rhombohedral BiRbS2 (R-3m, rhombohedral), vacancy on the rubidium sublattice (V_{Rb}), in the growth that favours it most / ML-r²SCAN with HSE06 band edges (remark: further charges may be stable) / formation energy (E_F = E_g/2) 0.2 eV